Predictions of a model fitted to DFT for materials that may not exist (not simulated directly)

| compound | symmetry | method | mean sound speed [km s⁻¹] |
|---|---|---|---|
| Nd8MnGa7O24 | P-1 | ML-r2SCAN+U | 3.80 |
| YMoO3 (yttrium molybdenum oxide) | C2 | ML-r2SCAN | 3.60 |
| NbIr3Si2 (niobium iridium silicide) | P4/mmm | ML-r2SCAN | 3.47 |
| TiCu3Si3 (titanium copper silicide) | Amm2 | ML-r2SCAN | 4.07 |